Properties predicted by machine learning for known or invented materials (not calculations):

formula & functional & remark & electron barrier [eV] \\
\hline
orthorhombic BaPd(010) contact to rhombohedral MgPSe3(0001), fit 2 & ML-r2SCAN+rVV10 with HSE06 band edges & this method failed a lab check & 0.6 \\
tetragonal TiSb2(110) contact to cubic KZnF3(100) & ML-r2SCAN+rVV10 with HSE06 band edges & this method failed a lab check & 2.1 \\
hexagonal Tb(10-11) contact to hexagonal CdS(11-20) & ML-r2SCAN+rVV10 with HSE06 band edges & this method failed a lab check; 4f levels left out & -0.1 \\
I4/mmm TiAl3(112) on P42/nmc HgI2(001) & ML-r2SCAN+rVV10 with HSE06 band edges & this method failed a lab check & 0.1 \\
cubic V3Sn(110) contact to cubic GaAs(110) & ML-r2SCAN+rVV10 with HSE06 band edges & this method failed a lab check & 0.7 \\
Pm-3m SrTl(110) on P212121 BaGeO3(001) & ML-r2SCAN+rVV10 with HSE06 band edges & this method failed a lab check & 0.4 \\
Fm-3m Al(100) on P6322 SrTa4O11(11-20) & ML-r2SCAN+rVV10 with HSE06 band edges & this method failed a lab check & 0.7 \\
monoclinic NbSe3(001) contact to cubic AlSb(110) & ML-r2SCAN+rVV10 with HSE06 band edges & this method failed a lab check & 1.0 \\